Compound; Space group; Case; Theory; Remark; Result
KPtSb2; Cmcm; -; ML-r²SCAN; -; energy of the lowest plasmon mode 12.1 eV
Ti3FeNi12; P4/mmm; -; ML-r²SCAN; -; (ρλ)_max (worst transport axis) 73 ×10⁻¹⁶ Ω m²
C₁₂H₁₃VO₃RuSi; P1̄; -; ML-r2SCAN with spin–orbit coupling; -; conduction-band spin-splitting constant α 0.0000 eV Å
Al₂PtZn₃; Fmmm; -; ML-r²SCAN; -; volume-normalized absorption cross section of a small nanosphere in water (700–1350 nm) 3.92 μm²/μm³
Ti₄Ge₂CO; P3̄m1; -; ML-r²SCAN; -; atomisation energy per atom 5.90 eV per atom
BaAgMg₂Si; Imm2; -; ML-r²SCAN; -; interband ε_2 at 0.75 eV 18.5
MnNi₆As₄; P6̄m2; -; ML-r²SCAN; -; volumetric mass density 8.21 g/cm3
Sn₄PTe₂S; P2/m; -; ML-r2SCAN+rVV10; -; C66 31.6 GPa
Zr₄Ta₃NbTl₈; Im3̄m; -; ML-r²SCAN; -; R(450 nm) 51.8 %
Sr₄Ce₃PuN₈; R3̄m; -; ML-r²SCAN; -; electron effective mass along c 14.0 m0
SrRu(PO₄)₂; Pnma; -; ML-r2SCAN shifted to the HSE06 gap; -; birefringence at 589 nm 0.218
Y2GaSn2; C2/m; -; ML-r²SCAN; -; total solar absorptance of an opaque surface 46.1 %
Li2SrSiS4; I-42m; -; ML-r2SCAN shifted to the HSE06 gap; -; index of refraction at 589 nm for light polarized perpendicular to the c-axis 2.18
Na₆Mg₃Cu₂Se₁₀; Immm; -; ML-r²SCAN; -; C44 17.6 GPa
Cu₇PdSb₈F₄₈; C2/m; -; ML-r²SCAN; -; energy of the lowest plasmon mode 1.5 eV
BeCu(MoO₄)₂; P1̄; -; ML-r²SCAN; -; ΔE(VB1–VB2) 0.284 eV
Rb2AgZn(SCN)5; Pmn21; -; ML-r2SCAN shifted to the HSE06 gap; -; direct absorption edge (α = 1 μm⁻¹) 4.53 eV
Si₁₅Hg₆Ge₄S₄₄; Pnma; -; ML-r²SCAN; -; maximum ω_LO(Γ) 617 1/cm
Mo₃Rh₄; Immm; -; ML-r²SCAN; -; ρ_0λ along the best axis 6.15 ×10⁻¹⁶ Ω m²
amorphous Al-La-O-N (cation ratio Al:La = 82:18, N/(N+O) = 0.43); -; -; ML-r2SCAN+rVV10; a learned potential made the glass; average bond distance 2.030 angstrom
Ni₂PtS; I4/mmm; -; ML-r2SCAN+rVV10; -; R(450 nm) 53.5 %
BeZnS2; Pnma; (001) surface; ML-r2SCAN+rVV10; -; direction-averaged surface stress (tensile positive) -0.16 N/m
tetragonal Co₂B(211) grown on rock-salt CdO(100); -; -; ML-r2SCAN+rVV10; -; shortest interatomic distance across the interface 1.76 angstrom
ThAg₂Ga₅; Immm; -; ML-r²SCAN; -; bulk modulus −V(∂P/∂V) 86 GPa